Estimates for ideal, clean interfaces

ML-estimated r2SCAN+rVV10 gives Fm-3m Ir(110) on P6/mmm LaCu2(0001) an ideal work of separation of 4.7 J/m². ML-estimated r2SCAN+rVV10 predicts that TmIn3 (100)/Ti3O (0001) has an ideal work of separation of 3.2 J/m². ML-estimated r2SCAN+rVV10 predicts that Pnma YAlO3(001) on Ia-3 Dy2O3(110) has an ideal work of separation of 2 J/m². ML-estimated r2SCAN+rVV10 gives R32 Ni3Se2(01-12) on P4/mmm MnPd(001) an ideal work of separation of 2.7 J/m². ML-estimated r2SCAN+rVV10 gives YScO3 (001)/VFeSb (110) an ideal work of separation of 2.4 J/m². ML-estimated r2SCAN+rVV10 gives PtGe2 (110)/wurtzite CuI (0001)B (remark: this method failed a lab check: work of separation) an ideal work of separation of 0.3 J/m². ML-estimated r2SCAN+rVV10 gives In (110)/Y2C3 (110) an ideal work of separation of 1.8 J/m². ML-estimated r2SCAN+rVV10 predicts that Ac (100)/Y2C3 (100) has an ideal work of separation of 1.8 J/m². ML-estimated r2SCAN+rVV10 gives BaAg2 (011)/MgSiAs2 (101) (remark: this method failed a lab check: work of separation) an ideal work of separation of 1.1 J/m². ML-estimated r2SCAN+rVV10 predicts that RuGa2 (001)/AgI (111)A has an ideal work of separation of 0.9 J/m². ML-estimated r2SCAN+rVV10 predicts that Cu (111)/Fe4N (110) has an ideal work of separation of 3.2 J/m². ML-estimated r2SCAN+rVV10 predicts that Tc (0001)/Rb2Te (111) (remark: this method failed a lab check: work of separation) has an ideal work of separation of 0.9 J/m².